Calculated results with some random noise added

| Compound | Space group | Case | Theory | Remark | Result |
|---|---|---|---|---|---|
| bulk 2H-WSe2 | - | H in interstitial configuration in charge state +1 | approximate r2SCAN | - | kinetic barrier to long-range diffusion (within the (0 0 1) plane) 1.64 eV |
| C | Fd-3m | Se(C) diffusing via V(C) in charge state 0, diamond-cubic | approximate r2SCAN | r2SCAN's barrier changed by +0.40 eV from the smaller supercell to the larger, so it may not be converged in the cell's size; The program warned of excitonic_instability at the lowest form or on the highest hop, so an electronic state may not be the lowest; At the highest saddle the closed shell isn't the lowest electronic state | hopping barrier for long-range diffusion (in all three dimensions) 8.73 eV |
| wurtzite AlN | - | Ta_i [+2], unpaired electrons: 1 | approximate r2SCAN | - | kinetic barrier to long-range diffusion (within the (0 0 1) plane) 1.68 eV |
| CdTe | - | +1 state of In on interstitial sites, zinc-blende | approximate r2SCAN | - | diffusion barrier (in all three dimensions) 1.03 eV |
| SiC | - | interstitial P atom, q = +3, 3C | approximate HSE06 | In r2SCAN a form with the displaced host atom further from the guest, or the host further rearranged, lies up to 0.5 eV below the lowest compact form | migration enthalpy (in all three dimensions) 1.38 eV |
| fcc Ni | - | Mo_Ni-V_Ni pair | approximate r2SCAN | - | activation energy for migration (in all three dimensions) 1.51 eV |
| zinc-blende GaAs | - | Te_As bound to a nearest-neighbour As vacancy in charge state -2 | approximate r2SCAN | - | migration barrier (in all three dimensions) 3.18 eV |
| Si3N4 | P63/m | 0 state of interstitial O atoms, β-phase | approximate r2SCAN | - | energy barrier for diffusion (excluding formation) (along [0 0 1]) 1.34 eV |
| ZrO2 | P21/c | Pd on interstitial sites with charge +2, monoclinic | approximate HSE06 | - | hopping barrier for long-range diffusion (within the (1 0 0) plane) 3.54 eV |
| hcp Ru | - | Zn substituting Ru and migrating via a Ru vacancy | approximate r2SCAN | - | migration barrier (in all three dimensions) 1.74 eV |
| ZnTe | - | Zr_i(+1), zinc-blende, unpaired electrons: 3 | approximate r2SCAN | The search reached its limit of time before it had tried every likely hop, so a lower path is likelier than usual; If the spin changes on the way, to 1 unpaired electrons, the barrier in r2SCAN could be as low as 1.38 eV | migration energy (in all three dimensions) 2.4 eV |
| Nb | Im-3m | interstitial hydrogen diffusion, bcc | approximate r2SCAN | - | migration barrier (in all three dimensions) 0.01 eV |
| θ-Al2O3 | - | Sn on the Al site paired with a Al vacancy carrying total charge -2 | approximate HSE06 | The r2SCAN search in the smaller supercell gave a path whose top lies 0.3 eV above this path's highest saddle in that same cell | migration enthalpy (along [0 1 0]) 3.18 eV |
| HfZrO4 | - | interstitial W in charge state +6, ordered ferroelectric | approximate r2SCAN | r2SCAN's barrier changed by -1.08 eV from the smaller supercell to the larger, so it may not be converged in the cell's size; In r2SCAN a form with the displaced host atom further from the guest, or the host further rearranged, lies up to 0.8 eV below the lowest compact form; The r2SCAN search in 96 sites also met a path whose top is at only about 2.0 eV | energy barrier for diffusion (excluding formation) (along [0 0 1]) 2.69 eV |
| MoS2 | - | Ge interstitial carrying total charge 0, bulk 2H | approximate HSE06 | r2SCAN's barrier changed by -0.16 eV from the smaller supercell to the larger, so it may not be converged in the cell's size | activation energy for migration (within the (0 0 1) plane) 0.42 eV |
| ZnSe | - | vacancy-mediated N_Se (V_Se partner), q = +1, zinc-blende | approximate r2SCAN | - | migration enthalpy (in all three dimensions) 2.59 eV |